Machine-learning estimates, not calculations

## AlB2-type YSi<sub>2</sub> (11-20)/orthorhombic YCuS<sub>2</sub> (001)
ML-estimated r2SCAN+rVV10 results
remark: this method failed a lab check: work of separation
work of separation: 0.93 J/m²

## MoSi2-type TaNi<sub>2</sub> (112)/cubic Bi<sub>4</sub>Si<sub>3</sub>O<sub>12</sub> (100)
ML-estimated r2SCAN+rVV10 results
remark: this method failed a lab check: work of separation
work of separation: 2.59 J/m²

## GaSe (0001) [P6<sub>3</sub>/mmc]/orthorhombic YCuS<sub>2</sub> (100)
ML-estimated r2SCAN+rVV10 results
work of separation: 0.27 J/m²

## C15 ZrW<sub>2</sub> (110)/MAX-phase V<sub>2</sub>GaC (0001)
ML-estimated r2SCAN+rVV10 results
work of separation: 4.83 J/m²

## trigonal Pd<sub>3</sub>P<sub>2</sub>S<sub>8</sub> (0001)/rhombohedral YOF (0001)
ML-estimated r2SCAN+rVV10 results
work of separation: 0.11 J/m²

## rock-salt LiI (100)/orthorhombic MoO<sub>3</sub> (100)
ML-estimated r2SCAN+rVV10 results
work of separation: 0.25 J/m²

## hexagonal Ti (10-10)/rock-salt LaBi (100)
ML-estimated r2SCAN+rVV10 results
work of separation: 2.13 J/m²

## cubic SrTiO<sub>3</sub> (100)/orthorhombic BaZnF<sub>4</sub> (010)
ML-estimated r2SCAN+rVV10 results
work of separation: 0.81 J/m²

## hexagonal Nb<sub>2</sub>AlC (0001)/cubic ZrRh<sub>3</sub> (100)
ML-estimated r2SCAN+rVV10 results
work of separation: 5.88 J/m²

## tetragonal TiAl<sub>3</sub> (112)/trigonal SiO<sub>2</sub> (10-10)
ML-estimated r2SCAN+rVV10 results
remark: this method failed a lab check: work of separation
work of separation: 2.89 J/m²

## fcc Al (100)/orthorhombic PdSi (011)
ML-estimated r2SCAN+rVV10 results
work of separation: 2.1 J/m²

## C15 NdMg<sub>2</sub> (111)/hexagonal FeSn (10-10)
ML-estimated r2SCAN+rVV10 results
work of separation: 2.42 J/m²

## C2/m Ca3V2O8(100) on I4/mmm Bi2O2Te(112)
ML-estimated r2SCAN+rVV10 results
work of separation: 1.17 J/m²

## hexagonal Hf<sub>2</sub>S (10-10)/fcc Cu (111)
ML-estimated r2SCAN+rVV10 results
work of separation: 2.48 J/m²

## cubic FeCo (110)/C15 MgCu<sub>2</sub> (110)
ML-estimated r2SCAN+rVV10 results
work of separation: 3.3 J/m²

## cubic CaS (100)/β-K<sub>2</sub>SO<sub>4</sub> (001)
ML-estimated r2SCAN+rVV10 results
work of separation: 0.32 J/m²